# A fitted model's guesses for known or invented materials (not first-principles results)

BCLa [P2_12_12_1, no. 19]
functional: ML-r²SCAN
Drude plasma energy ħΩ_p: 2.19 eV

AgCr2As2S4 [P3m1]
functional: ML-r²SCAN
Drude plasma energy ħΩ_p: 1.50 eV

intermetallic ScPtY2 [P4/mmm, no. 123]
functional: ML-r²SCAN
Drude plasma energy ħΩ_p: 3.28 eV

AgMn8Ga2 [Immm]
functional: ML-r²SCAN
Drude plasma energy ħΩ_p: 2.55 eV

Sr4Pd3Cu [Pmm2]
functional: ML-r²SCAN
Drude plasma energy ħΩ_p: 3.30 eV

Zr3Fe9Ru2Pt7 [P4/mmm]
functional: ML-r²SCAN
Drude plasma energy ħΩ_p: 3.37 eV

Ag8CrFe8Pt6Ti5 [P-1, no. 2]
functional: ML-r²SCAN
Drude plasma energy ħΩ_p: 2.81 eV

VNi9Si2 [P-3m1]
functional: ML-r²SCAN
Drude plasma energy ħΩ_p: 2.08 eV

LaNiGe [Pnma]
functional: ML-r²SCAN
Drude plasma frequency calculated with r2SCAN: 2.64 eV

intermetallic FeIr4Ga3 [P4/mmm, no. 123]
functional: ML-r²SCAN
Drude plasma energy ħΩ_p: 3.89 eV

intermetallic NbPt2 [Immm, no. 71]
functional: ML-r²SCAN
Drude plasma energy ħΩ_p: 6.24 eV

Hf2Ta3Si12Ge [Pnma]
functional: ML-r²SCAN
Drude plasma energy ħΩ_p: 2.81 eV

CaRh3Ge2 [Imma]
functional: ML-r²SCAN
Drude plasma energy ħΩ_p: 4.12 eV

intermetallic MgTiPt2 [Fm-3m, no. 225]
functional: ML-r²SCAN
Drude plasma energy ħΩ_p: 5.70 eV

intermetallic Pd4Nb3Ru2 [P-1, no. 2]
functional: ML-r²SCAN
Drude plasma energy ħΩ_p: 3.30 eV

intermetallic SrMgSn2 [Pnma, no. 62]
functional: ML-r²SCAN
Drude plasma energy ħΩ_p: 2.02 eV

intermetallic ReCo2Ag4 [P-31m, no. 162]
functional: ML-r²SCAN
Drude plasma energy ħΩ_p: 4.51 eV

intermetallic Ca2MnIr3 [R-3m, no. 166]
functional: ML-r²SCAN
Drude plasma energy ħΩ_p: 3.22 eV

platinum yttrium oxide PtY4O10 [I4/m, no. 87]
functional: ML-r²SCAN+U
Drude plasma energy ħΩ_p: 1.21 eV

intermetallic Y2Pd5Au [I4/mmm, no. 139]
functional: ML-r²SCAN
Drude plasma energy ħΩ_p: 4.09 eV

strontium platinum germanide SrPtGe2 [Pnma, no. 62]
functional: ML-r²SCAN
Drude plasma energy ħΩ_p: 2.80 eV

Cu2Ge3Te3 [R32, no. 155]
functional: ML-r²SCAN
Drude plasma energy ħΩ_p: 2.28 eV

intermetallic MgCuAl [Cmcm, no. 63]
functional: ML-r²SCAN
Drude plasma energy ħΩ_p: 5.52 eV

SiAl10 [Fd-3m]
functional: ML-r²SCAN
Drude plasma energy ħΩ_p: 7.96 eV